ordered Ga0.2In0.8P [C2/c, #15] was studied in ML-r2SCAN meta-GGA (remark: without LO-TO splitting), where its top optical phonon equals 360 cm⁻¹.
Rh11Ru4O24 [I41/a, #88] was studied in ML-r2SCAN meta-GGA, where its estimated band gap equals 0.00 eV.
A (210) slab of LaPdO3 [Pm-3m, #221] was studied in ML-r²SCAN+U+rVV10, where its surface energy equals 1.29 J/m².
Within an ML model of the study of adsorption in HSE06+D4 (starting from r²SCAN's structures), the (122) surface of Hf4Ti4In5Ir5 [Pmm2] is found to have an adsorption energy of H by HSE06+D4 of -1.21 eV.